Surrogate-model predictions for known or invented materials.

Compound; Symmetry; Theory; μ0M [T]
Li₄NiSb₄Ir₄Pt₃; P4/nmm, no. 129; ML-r2SCAN meta-GGA; 0.01
Cu2ZnTeO6; I212121; ML-r2SCAN+U; 0.00